A fitted model's guesses for known or invented materials (not first-principles results).

ML-r²SCAN run on Li in the Co matrix (T = 500 K) finished: GB segregation free energy = -0.25 eV
ML-r²SCAN run on In in Ag at 650 K finished: GB segregation free energy = -0.12 eV
ML-r²SCAN run on Na in the Ag matrix (T = 800 K) finished: GB segregation free energy = -0.24 eV
ML-r²SCAN run on Sc in the Al matrix (T = 550 K) finished: GB segregation free energy = -0.38 eV
ML-r²SCAN run on In in the Ni matrix (T = 600 K) finished: GB segregation free energy = -0.74 eV
ML-r²SCAN run on La in Pt at 500 K finished: GB segregation free energy = -1.42 eV
ML-r²SCAN run on Sn in the Rh matrix (T = 800 K) finished: GB segregation free energy = -0.53 eV
ML-r²SCAN run on Pt in the Co matrix (T = 600 K) finished: GB segregation free energy = -0.31 eV
ML-r²SCAN run on Mn in the Ag matrix (T = 600 K) finished: GB segregation free energy = -0.01 eV
ML-r²SCAN run on K in the Au matrix (T = 600 K) finished: GB segregation free energy = -0.96 eV
ML-r²SCAN run on S in the Ni matrix (T = 400 K) finished: GB segregation free energy = -1.29 eV